Machine-learning estimates, not calculations

alpha-Al2O3 (R-3c), Ba_Al-C_O pair by surrogate HSE06 (remark: shallow levels aren't counted) => transition level for -1/-2 relative to the VBM 5.42 eV
InGaZnO4 (P2/m), P at an In site paired with Si in place of one Zn atom, an ordered alloy by ML-predicted HSE06 (remark: shallow levels aren't counted) => E(+4/+2) − E_VBM 2.3 eV
alpha-quartz SiO2 (P3221), Hf on Si's site next to interstitial vanadium (V, which isn't a vacancy) by ML-predicted hybrid DFT (HSE06) (remark: shallow levels aren't counted) => (2+/+) charge transition level above the VBM 3.07 eV
rutile GeO2, Sr on Ge's site next to interstitial Ni by ML-HSE06 (remark: shallow levels aren't counted) => +2/+1 ionization level above the VBM 0.37 eV